Predictions of a model fitted to DFT for known or invented materials (not simulated directly).

## Ca23MnHf4O32 (Cmmm)
ML-r2SCAN shifted to the HSE06 gap results
efficiency of an ideal solar cell 0.5 μm thick by direct absorption: 0.1 %

## KHfAsSe (R3m)
ML-r2SCAN shifted to the HSE06 gap results
efficiency of an ideal solar cell 0.5 μm thick by direct absorption: 14.4 %

## ZrNpGaCu3AsSe7 (P-1)
ML-r2SCAN shifted to the HSE06 gap results
efficiency of an ideal solar cell 0.5 μm thick by direct absorption: 27.7 %

## Cs3Rb2Br5 (C2/m)
ML-r2SCAN+rVV10 shifted to the HSE06 gap results
efficiency of an ideal solar cell 0.5 μm thick by direct absorption: 0.0 %

## AgSnCl3 (R-3)
ML-r2SCAN+rVV10 shifted to the HSE06 gap results
efficiency of an ideal solar cell 0.5 μm thick by direct absorption: 0.2 %

## BaV2F8 (C2/m)
ML-r2SCAN+U shifted to the HSE06 gap results
efficiency of an ideal solar cell 0.5 μm thick by direct absorption: 0.3 %

## SrPdCdO2Cl2 (Cm)
ML-r2SCAN shifted to the HSE06 gap results
efficiency of an ideal solar cell 0.5 μm thick by direct absorption: 2.0 %

## SbAsAu2O8 (I213)
ML-r2SCAN shifted to the HSE06 gap results
efficiency of an ideal solar cell 0.5 μm thick by direct absorption: 5.4 %

## LiFe2(SO3)2(OH) (P21/c)
ML-r2SCAN shifted to the HSE06 gap results
efficiency of an ideal solar cell 0.5 μm thick by direct absorption: 0.2 %

## SrZn2V2O8 (R-3m)
ML-r2SCAN shifted to the HSE06 gap results
efficiency of an ideal solar cell 0.5 μm thick by direct absorption: 0.0 %

## MgY2Cl8 (C2/m)
ML-r2SCAN+U+rVV10 shifted to the HSE06 gap results
efficiency of an ideal solar cell 0.5 μm thick by direct absorption: 0.0 %

## PbSn3O4 (P-62c)
ML-r2SCAN shifted to the HSE06 gap results
efficiency of an ideal solar cell 0.5 μm thick by direct absorption: 11.7 %